Machine-learning estimates, not calculations

formula	functional	remark	work of separation [J/m²]
P21/c LaTaO4(100) on P21/m ZrSe3(001)	surrogate r2SCAN+rVV10	-	0.5
trigonal V₆C₅(0001)/cubic Cu(100)	surrogate r2SCAN+rVV10	-	4
Mg(0001)/Ti-terminated CaTiO₃(010) stack	surrogate r2SCAN+rVV10	this method failed a lab check: a work of adhesion's change between two substrates	1.2
Zn(0001)/MgGa₂O₄(001) stack	surrogate r2SCAN+rVV10	this method failed a lab check: a work of adhesion's change between two substrates	0.6
orthorhombic NiGe(011)/tetragonal FePt(001)	surrogate r2SCAN+rVV10	-	3
Im-3m K(100) on P21/c La2Si2O7(011)	surrogate r2SCAN+rVV10	this method failed a lab check: work of separation	0.9
cubic ThO₂(110)/cubic SiC₂N₄(110)	surrogate r2SCAN+rVV10	-	0.6
orthorhombic PtSi(011)/cubic PaIr₃(100)	surrogate r2SCAN+rVV10	-	4.3
cubic RhSi(100)/cubic BAs(100)	surrogate r2SCAN+rVV10	this method failed a lab check: work of separation	1.8
cubic LaMg₃(110)/cubic VH₂(110)	surrogate r2SCAN+rVV10	-	2.3
hexagonal MoP(0001)/cubic Ni(111)	surrogate r2SCAN+rVV10	-	5
cubic BaNbO₃(110)/tetragonal Co₂B(101)	surrogate r2SCAN+rVV10	-	2